K in Ir at 600 K / ML-r2SCAN / free energy of grain boundary segregation -2.1 eV
Ru host with Te solute at T = 500 K / ML-r2SCAN / free energy of grain boundary segregation -1.0 eV
Cu host with Ga solute at T = 400 K / ML-r2SCAN / free energy of grain boundary segregation -0.2 eV
Cu host with Sr solute at T = 450 K / ML-r2SCAN / free energy of grain boundary segregation -2.0 eV
Cu host with Tc solute at T = 850 K / ML-r2SCAN / free energy of grain boundary segregation -0.3 eV
Re in Mo at 650 K / ML-r2SCAN / free energy of grain boundary segregation -0.3 eV
Pt host with Al solute at T = 500 K / ML-r2SCAN / free energy of grain boundary segregation 0.0 eV
Al host with Nb solute at T = 650 K / ML-r2SCAN / free energy of grain boundary segregation -0.4 eV
W host with Zn solute at T = 650 K / ML-r2SCAN / free energy of grain boundary segregation -0.9 eV
Ir host with Cr solute at T = 800 K / ML-r2SCAN / free energy of grain boundary segregation -0.1 eV
Cu host with Bi solute at T = 900 K / ML-r2SCAN / free energy of grain boundary segregation -1.0 eV
Mg in Ir at 600 K / ML-r2SCAN / free energy of grain boundary segregation -0.4 eV
Pt host with Te solute at T = 550 K / ML-r2SCAN / free energy of grain boundary segregation -0.8 eV
Cr in Ru at 600 K / ML-r2SCAN / free energy of grain boundary segregation -0.2 eV
Cu host with Br solute at T = 550 K / ML-r2SCAN / free energy of grain boundary segregation -1.1 eV
Au host with Sb solute at T = 550 K / ML-r2SCAN / free energy of grain boundary segregation -0.4 eV